Approximate values: calculated results with some random noise added.

The Ev(bottom layer) - Ev(top layer) obtained with approximate r²SCAN+rVV10 with HSE06 band edges for a vertical MoSSe/PtTeS heterostructure of monolayers (remark: this method failed a lab check: barrier for holes) is -1.26 eV.
For the E_bind for (F_O–Vac_O)× from F_O• + Vac_O′ (energy released on pairing) for substitutional fluorine on the oxygen site complexed with an oxygen vacancy defect in baddeleyite (ZrO2), the approximate PBE0 value is 0.23 eV.
Within approximate r2SCAN meta-GGA, the dopant energy in bulk Ge relative to bulk Si0.25Ge0.75 for antimony replacing germanium or silicon at the interface between the Ge layer and the Si0.25Ge0.75(001) substrate (1.59 x 10^14 cm^-2) (remark: the alloy is an ordered stand-in) comes to about 0.2 eV.
Note on substitutional carbon on the oxygen site complexed with substitutional gallium on the zirconium site in monoclinic ZrO2: minimum energy found with respect to the nearest pair for charge -3 and defect–defect distance 4.63 Å with approximate r2SCAN meta-GGA is 0.55 eV.
Our approximate r2SCAN meta-GGA estimate of the trap level Et − Ev (+/0) for a silicon divacancy in zinc-blende Si0.5Ge0.5 (F-43m, ordered alloy phase) (remark: v_Si–v_Si(+1) can rearrange into a lower defect; v_Si–v_Si(0) can rearrange into a lower defect; v_Si–v_Si can rearrange into a lower defect) is about 0.35 eV.
At the approximate r2SCAN meta-GGA level, the Gibbs energy of GB segregation for the Ru host with Co solute at T = 700 K is about -0.18 eV.
Approximate r2SCAN meta-GGA predicts the Ec(Si0.5Ge0.5) - Ec(Si) for the interface between the Si0.5Ge0.5 film and the Si(111) substrate (remark: the alloy is an ordered stand-in) to be about 0.1 eV.
For Sn on Ga's site next to a vacancy of O in beta-Ga2O3 (C2/m) (remark: Sn_Ga–v_O(+3) has rearranged away from the named sites), the E_bind for (Sn_Ga–Vac_O)••• from Sn_Ga• + Vac_O•• (energy released on pairing) at the approximate r2SCAN meta-GGA level of theory is -0.58 eV.
Note on the junction between AlGaN (6.25% Al) and AlGaN (37.5% Al) grown on GaN(0001): Ec(second layer) - Ec(first layer) with approximate HSE06 + SOC is about 0.2 eV.
At the approximate r²SCAN (VASP, relaxed) level, the segregation energy with respect to a bulk site for a substitutional boron impurity at the amorphous-Co0.50Si0.50-on-Si contact (sample 4, atomic plane 1, Si site 3, first shell of 3 Co and 2 Si) is about 0.67 eV.
In the case of substitutional carbon on the oxygen site complexed with fluorine at an interstitial site in monoclinic HfO2 (remark: C_O–F_i(+3) can rearrange into a lower defect; C_O–F_i(+1) can rearrange into a lower defect; C_O–F_i can rearrange into a lower defect), the trap level Et − Ev (3+/+) from approximate PBE0 is about 3.34 eV.
For the interface between crystalline Ru3Ir and a-HfO2, interfacial oxygen 2 nm⁻² (remark: a learned potential made the glass), approximate r2SCAN meta-GGA gives the unrelaxed Wad as about 2.3 J/m^2.
Checked the approximate HSE06 hybrid DFT Ec(Ge) - Ec(Si) for the interface of Ge on Si(110) and got -0.1 eV.
Method: approximate HSE06 hybrid DFT; property: barrier to long-range migration in three dimensions; structure: tantalum interstitial migration in tetragonal TiSrO3 (+5 charge state); value: 3.51 eV.
The approximate r2SCAN meta-GGA result for the segregation energy from bulk Si0.5Ge0.5 of As in place of Ge or Si at the interface of Si0.5Ge0.5 on Ge(001) (0.78×10¹⁴ per cm²) (remark: the alloy is an ordered stand-in) is about 0.1 eV.
Modelling substitutional fluorine on the oxygen site complexed with substitutional antimony on the tin site in rutile SnO2 (P42/mnm) with approximate r2SCAN meta-GGA, one finds that the minimum energy found with respect to the nearest pair for charge +2 and defect–defect distance 4.67 Å is about -0.5 eV.
The approximate r2SCAN meta-GGA result for the Gibbs energy of GB segregation of the Co host with C solute at T = 750 K is about -0.81 eV.
For a native oxygen interstitial complexed with a native oxygen interstitial in alpha-Al2O3, approximate HSE06 hybrid DFT gives the E_bind for (O_i–O_i)′′ from O_i′′ + O_i× (energy released on pairing) as about 0.74 eV.
